Machine-learning estimates, not calculations

ML-predicted r2SCAN+rVV10 predicts that the Cr₂AlC(101̄0)/Sb₂Te(0001) interface has a W_sep of 0.95 J m⁻².

ML-predicted r2SCAN+rVV10 predicts that Fe(110) on TiSi(001) (FeB structure) (remark: this method has passed no lab check, and failed one on pairs that react) has a W_sep of 3.95 J m⁻².

ML-predicted r2SCAN+rVV10 gives the ErAs(100)/tetragonal GeO₂(100) interface (remark: this method failed a lab check: work of separation) a W_sep of 0.9 J m⁻².

ML-predicted r2SCAN+rVV10 predicts that Pt(111) on TaN(10−11) (ε-TaN structure) (remark: this method has passed no lab check, and failed one on pairs that react) has a W_sep of 4 J m⁻².

ML-predicted r2SCAN+rVV10 predicts that the YAg(110)/TbMg(100) interface has a W_sep of 2.14 J m⁻².

ML-predicted r2SCAN+rVV10 predicts that Ima2 Sr2In2O5(100) on Fm-3m LiI(100) has a W_sep of 0.74 J m⁻².

ML-predicted r2SCAN+rVV10 gives the HfTe₅(010)/Co₂MnSi(111) interface a W_sep of 1.9 J m⁻².

ML-predicted r2SCAN+rVV10 predicts that the V₂GaC(0001)/Au(110) interface has a W_sep of 3.64 J m⁻².